Surrogate-model predictions

We ran surrogate hybrid DFT (HSE06) on C on Zr's site next to Sn on Zr's site in monoclinic ZrO2 (P21/c) (remark: shallow levels aren't counted) and found that its E(+3/+2) - E_VBM is 0.38 eV.
We ran estimated hybrid DFT (HSE06) on Ge replacing C adjacent to Sc replacing Si in 4H-CSi (remark: shallow levels aren't counted) and found that its E(+2/+1) - E_VBM is 0.28 eV.
When Mo replacing Hf adjacent to a Cu interstitial in baddeleyite-type HfO2 is calculated with ML-estimated hybrid DFT (HSE06) (remark: shallow levels aren't counted), the E(+4/+3) - E_VBM is 1.73 eV.
When Sn replacing W adjacent to a Ni interstitial in 2H-Se2W (P6_3/mmc, #194) is calculated with surrogate hybrid DFT (HSE06) (remark: shallow levels aren't counted), the E(0/−1) - E_VBM is 0.37 eV.
When C on Ga's site next to La on Ga's site in wurtzite GaN (P63mc) is calculated with ML-estimated hybrid DFT (HSE06) (remark: shallow levels aren't counted), the E(+2/+1) - E_VBM is 0.33 eV.
We ran ML-predicted hybrid DFT (HSE06) on Be replacing Al adjacent to a vacant Al site in alpha-Al2O3 (remark: shallow levels aren't counted) and found that its E(+1/0) - E_VBM is 1.11 eV.
We ran ML-estimated hybrid DFT (HSE06) on As replacing Al adjacent to Li replacing Al in rhombohedral AlLaO3 (remark: shallow levels aren't counted) and found that its E(0/−2) - E_VBM is 3.71 eV.
We ran ML-estimated hybrid DFT (HSE06) on Ca replacing Si adjacent to Ge replacing Si in alpha-quartz O2Si (remark: shallow levels aren't counted) and found that its E(+2/+1) - E_VBM is 0.12 eV.
We ran estimated hybrid DFT (HSE06) on I replacing N adjacent to Lu replacing Al in wurtzite AlN (P6_3mc, #186) (remark: shallow levels aren't counted) and found that its E(+1/0) - E_VBM is 4.39 eV.
When C on Y's site next to N on O's site in cubic Y2O3 (Ia-3) is calculated with surrogate hybrid DFT (HSE06) (remark: shallow levels aren't counted), the E(+4/+3) - E_VBM is 1.71 eV.
When C replacing Ga adjacent to S replacing O in monoclinic Ga2O3 is calculated with ML-hybrid DFT (HSE06) (remark: shallow levels aren't counted), the E(+5/+3) - E_VBM is 1.14 eV.
When a vacant Mg site adjacent to a Mn interstitial in rock salt MgO is calculated with ML-hybrid DFT (HSE06) (remark: shallow levels aren't counted), the E(0/−1) - E_VBM is 4.24 eV.
We ran ML-hybrid DFT (HSE06) on O replacing As adjacent to Si replacing Ga in CuAu-I ordered In0.5Ga0.5As (P-4m2, #115) (ordered mixed crystal) (remark: shallow levels aren't counted) and found that its E(+2/0) - E_VBM is 0.39 eV.
We ran ML-estimated hybrid DFT (HSE06) on Cl on F's site next to S on F's site in CaF2 (Fm-3m) (remark: shallow levels aren't counted) and found that its E(+3/+1) - E_VBM is 2.6 eV.
We ran ML-estimated hybrid DFT (HSE06) on Cl on O's site next to interstitial Mn in tetragonal SrTiO3 (I4/mcm) (remark: shallow levels aren't counted) and found that its E(+5/+4) - E_VBM is 1.03 eV.
When Pd on Si's site next to interstitial N in diamond cubic Si (Fd-3m) is calculated with ML-hybrid DFT (HSE06) (remark: shallow levels aren't counted), the E(+1/0) - E_VBM is 0.38 eV.